Q: What does ML-r2SCAN+rVV10 with HSE06 band edges give for NiAl (110)/LaGaO3 (010)?
A: The electron barrier is 2.40 eV.

Task: estimate the ML model of a learned potential result for amorphous S-Ga-Si-Ge (25 at.% Ga, 15 at.% Si and 5 at.% Ge, balance S).
Answer: density 2.80 g/cm³

Q: What does ML-RPBE give for the (01-12) face of Ba5Si (P-3m1, trigonal)?
A: The adsorption energy of N by RPBE is -0.95 eV.

Task: estimate the ML-r²SCAN result for Ni3Ge (Fm-3m, cubic).
Answer: estimated band gap 0.00 eV

Q: What does ML-r2SCAN+rVV10 give for TlAlAs2 (I-42d, tetragonal)?
A: The bulk modulus is 63 GPa.

Q: What does ML-r2SCAN with HSE06's shift give for amorphous Sn-Si-In-O (cation ratio Sn:Si:In = 67:21:12) (remark: a learned potential made the glass; this method failed a lab check)?
A: The estimated Tauc gap is 2.68 eV.

Task: estimate the ML-r²SCAN result for amorphous Mg22.1Hf20.4O46.6N10.9 (remark: a learned potential made the glass).
Answer: static dielectric constant 16.4

Q: What does ML-r2SCAN+rVV10 give for Re (0001)/Ta3N5 (110) (remark: this method failed a lab check)?
A: The work of separation is 2.32 J/m².

Task: estimate the ML model of the study of adsorption in HSE06+D4 (starting from r2SCAN's structures) result for the (0001) face of Ni3Pd2 (R-3m, rhombohedral).
Answer: adsorption energy of O by HSE06+D4 2.11 eV

Q: What does ML-r2SCAN+rVV10 give for TlIn3P4 (P-43m)?
A: The shear modulus is 31.7 GPa.

Q: What does ML-r²SCAN give for amorphous Se-Ge-As (22 at.% Ge and 5 at.% As, balance Se) (remark: a learned potential made the glass)?
A: The static dielectric constant is 8.0.

Task: estimate the ML-r²SCAN result for the (310) face of Er2MgRu (Pm-3m, cubic).
Answer: surface energy 1.22 J/m2

Task: estimate the ML-r2SCAN and HSE06 result for Bi2CuFeO6 (R3).
Answer: static permittivity 44.5

Q: What does ML-r2SCAN+rVV10 with HSE06 band edges give for magnesium at the aluminum position in GaAlSb2 (I-42d, tetragonal) (remark: further charges may be stable)?
A: The transition level above valence band (0/-1) is 0.01 eV.

Q: What does ML-r²SCAN give for the (110) face of Tc3P (I-42m, tetragonal)?
A: The work function is 4.40 eV.

Q: What does an ML model of a dielectric-dependent hybrid with spin–orbit coupling give for β-Al1.25Ga0.75O3/β-Al0.75Ga1.25O3 on β-Al1.5In0.5O3(001) (remark: this method failed a lab check)?
A: The hole barrier from the first layer into the second is -0.15 eV.